# Values estimated by a neural network for real and hypothetical materials

| Formula | Space group | Theory | Remark | Highest optical phonon frequency at Γ [cm-1] |
|---|---|---|---|---|
| Hf5Ga2Sb4 | Cmce | ML-r²SCAN | without LO-TO splitting | 241 |
| C8H16O4 | P-4 | ML-r²SCAN | without LO-TO splitting | 3100 |
| C6H12CuN2O8 | Fdd2 | ML-r²SCAN | without LO-TO splitting | 3546 |
| CaRh2Si2 | I4/mmm | ML-r²SCAN | without LO-TO splitting | 392 |
| Ga15RhON15 | Cm | ML-r²SCAN | without LO-TO splitting | 735 |
| CaY2PN4F | I4/mcm | ML-r²SCAN | without LO-TO splitting | 1037 |
| CdInPS | R3m | ML-r2SCAN+rVV10 | without LO-TO splitting | 328 |
| K3DySb2O6 | P-3m1 | ML-r²SCAN | without LO-TO splitting | 773 |
| AgRh2F11 | I4/mcm | ML-r²SCAN | without LO-TO splitting | 698 |
| ordered Ba1.5Sr0.5LuBiO6 | P-4m2 | ML-r²SCAN | without LO-TO splitting | 716 |
| Cs2RbFeF6 | Fm-3m | ML-r2SCAN+U | without LO-TO splitting | 517 |
| GaSnS3 | P-31m | ML-r2SCAN+rVV10 | without LO-TO splitting | 350 |
| TlInTeO6 | P321 | ML-r²SCAN | without LO-TO splitting | 722 |
| Ir2Rh2PbSe4S4 | P-1 | ML-r²SCAN | without LO-TO splitting | 367 |
| C10H8RuN6O4S2 | P-1 | ML-r2SCAN+rVV10 | without LO-TO splitting | 3259 |
| SrMg2Sb2 | P-3m1 | ML-r2SCAN+rVV10 | without LO-TO splitting | 245 |